Crystal  Symmetry  System  Method  Remark  Result
Co₂LaSb₂  P4/nmm, No. 129  -  ML-r2SCAN  -  predicted band gap 0.00 eV
SrMnO3  Pnma  -  ML-r2SCAN+U and HSE06  -  static dielectric constant 29.3
cubic Cs₂SnCl₆ (110)/monoclinic PbTi₃O₇ (100) heterostructure  -  -  ML-r2SCAN+rVV10 with HSE06 band edges  -  valence offset (film less substrate) -2.40 eV
Fe₄GaSm₃Zr  P2₁/m, No. 11  -  ML-r2SCAN  4f levels left out  predicted band gap 0.00 eV
FeGe₂MnSi₂  P6̄2m, No. 189  (213̄0) slab  ML-r2SCAN  -  surface energy 1.25 J/m2
Ba₅KNb₈O₂₆Tl  P4/mmm, No. 123  -  ML-r2SCAN  -  hole mass 2.30 m_e
Al0.6875Ga0.3125P0.8125Sb0.1875/In0.125Al0.875As on Ge(110)  -  -  ML-HSE06 + SOC  this method failed a lab check  electron barrier from the first layer into the second 0.05 eV
monolayer MoTe2 on Sn(101)  -  -  ML-r2SCAN+rVV10 with HSE06 band edges  this method failed a lab check  electron barrier 0.57 eV